Estimated by a model fitted to DFT

2H-WSe₂, Cr interstitial defect neighboring Cl at the Se position; surrogate HSE06 (remark: shallow levels aren't counted); acceptor ionization energy (0/−): 1.37 eV